formula & method & remark & result \\
\hline
stack with a mixed oxide of scandium (75%) and magnesium (25%) between amorphous SiO2 and amorphous HfO2 & ML-r²SCAN & a learned potential made the glass; this method failed a lab check; the HfO2 is largely crystalline & ΔVt -0.185 V \\
Ta2CuF12 (2L) & ML-r2SCAN+rVV10 & this method failed a lab check & work of adhesion 0.287 J/m2 \\